Machine-learning estimates for known or invented materials (not first-principles results):

ML-DFT-r2SCAN run on F3 Nb1 O6 Ta2 in Cc, monoclinic finished: electronic part of the relative permittivity at the r²SCAN level = 4.09
ML-DFT-r2SCAN run on Ag8GeS6 in P21/m finished: electronic part of the relative permittivity at the r²SCAN level = 8.2